Crystal & Symmetry & Theory & Remark & Result \\
\hline
triclinic Cs4BeP2S8 & P-1 & ML-r2SCAN+rVV10 & - & mean electron mass 1.9 electron masses \\
tetragonal ThPd2Si2 & I4/mmm & ML-DFT-r2SCAN & - & resistivity at 300 K 17 μΩ cm \\
melt-quenched amorphous Ba0.65B0.35O1.175 & - & ML-DFT-r2SCAN & a learned potential made the glass & static dielectric constant 13 \\
interface of β-(InxGa1−x)2O3 (x = 0.25) with β-AlxIn1−xGaO3 (x = 0.75) (substrate: β-Al0.75Ga1.25O3(010)) & - & an ML model of a dielectric-dependent hybrid + spin-orbit coupling & this method failed a lab check & hole barrier from the first layer into the second 0.0 eV \\